Ta (110)/SrHfO3 (001) interface / ML-r2SCAN+rVV10 with HSE06 band edges / electron barrier 1.29 eV
Fe3Co8Te5 in Pm-3m, (110) surface / ML-RPBE / adsorption energy of N by RPBE -0.14 eV